Predictions of a model fitted to DFT for real and hypothetical materials

When the (010) surface of ZrMoO₄ in No. 12 (from the bulk band edges) is calculated with ML-HSE06, the ionization potential is 6.30 eV. When P4₂/mnm TiO₂(110)/Pnma Mg₂SiO₄(100) is calculated with ML-r2SCAN+rVV10 with HSE06 band edges, the valence-band edge of TiO₂ above that of Mg₂SiO₄ is 0.00 eV. When Si0.4375Ge0.5625/Al0.375Ga0.625As0.5P0.5 on GaAs(001) is calculated with ML-HSE06 + SOC (remark: this method failed a lab check), the valence-band edge of Si₀.₄₃₇₅Ge₀.₅₆₂₅ above that of Al₀.₃₇₅Ga₀.₆₂₅As₀.₅P₀.₅ is 0.62 eV. When Hf4Ni12Ag3Pt4 in Cm is calculated with ML-r2SCAN, the E_f is -0.40 eV atom⁻¹. When NaMnF₄ in No. 14 is calculated with ML-r2SCAN+U, the effective hole mass is 6.3 m_0. We ran ML-HSE06 + SOC on the GaSb/In₀.₅Al₀.₁₈₇₅Ga₀.₃₁₂₅As₀.₅Sb₀.₅ interface, strained to GaSb (001) (remark: this method failed a lab check) and found that its valence-band edge of GaSb above that of In₀.₅Al₀.₁₈₇₅Ga₀.₃₁₂₅As₀.₅Sb₀.₅ is 0.33 eV. When an In_Cd center in ordered Cd₀.₅Zn₀.₅S in No. 33 is calculated with ML-HSE06 (remark: further charges may be stable), the (+1/0) charge transition level above the VBM is 2.67 eV. We ran ML-r2SCAN with hybrid band edges on Hf₂Sc₂O₇ on Si (remark: a learned potential made the glass; this method failed a lab check) and found that its conduction band discontinuity (Hf₂Sc₂O₇ relative to Si) is 1.52 eV. We ran ML-r2SCAN on the HfO₂/crystalline Hf₃TiC₄ interface, with 7 O/nm² at the interface (remark: a learned potential made the glass) and found that its unrelaxed W_sep is 2.79 J m⁻². We ran ML-r2SCAN with HSE06 band edges on an Al_Hf center in Na₂HfSi₂O₇ in No. 2 (in the growth that favours it most) (remark: further charges may be stable) and found that its formation energy for EF in the middle of the band gap is 0.68 eV. We ran ML-r2SCAN on NpBi₃ in No. 139 and found that its E_f is -0.30 eV atom⁻¹. When LaMoB₄ in No. 55 is calculated with ML-r2SCAN, the effective hole mass is 0.54 m_0. When an YPt₃/GaN(0001) Schottky junction is calculated with ML-r2SCAN with HSE06 band edges (remark: this method failed a lab check), the φBn is 1.39 eV. When Hf2IrSb3 in P-4m2 is calculated with ML-PBEsol + SOC, the room-temperature resistivity is 50 μΩ cm. We ran ML-rev-vdW-DF2 on UCr₂S₄ in No. 8 and found that its E_f is -0.96 eV atom⁻¹. We ran ML-r2SCAN on an isolated Mo solute atom in Mn in No. 217 and found that its heat of solution with respect to the pure elemental solute is -0.02 eV. When the Mg₀.₅₆₂₅Cd₀.₄₃₇₅S/Hg₀.₁₂₅Zn₀.₁₂₅Cd₀.₃₁₂₅Mg₀.₄₃₇₅Se interface, strained to InP (001) is calculated with ML-HSE06 + SOC (remark: this method failed a lab check), the valence-band edge of Cd₀.₄₃₇₅Mg₀.₅₆₂₅S above that of Hg₀.₁₂₅Zn₀.₁₂₅Cd₀.₃₁₂₅Mg₀.₄₃₇₅Se is -0.76 eV. When the (011̄1) surface of Cs₃LaS₃ in No. 143 is calculated with ML-r2SCAN+rVV10, the surface formation energy is 0.32 J m⁻². When a N_O center in ScVO₄ in No. 63 is calculated with ML-HSE06 (remark: further charges may be stable), the (+1/0) charge transition level above the VBM is 1.25 eV. When MgInAl₂As₃S in No. 6 (temperature: 300) is calculated with ML-r2SCAN, the r2SCAN-BTE orientationally averaged lattice thermal conductivity at 300 K in the isotopically pure limit is 15.5 W/m·K. When Ba₅Ga₂Sb in No. 140 is calculated with ML-r2SCAN, the E_f is -0.66 eV atom⁻¹. We ran ML-r2SCAN+U on CaMn(GaO₃)₂ in No. 148 (at 300 K) and found that its isotopically pure lattice thermal conductivity is 9.7 W/m·K. We ran ML-HSE06 on a Zr_Si center in SiO₂ in No. 154 (remark: further charges may be stable) and found that its (0/-1) charge transition level above the VBM is 7.32 eV. We ran ML-r2SCAN+U on NiB₄O₇ in No. 216 and found that its effective hole mass is 6.7 m_0.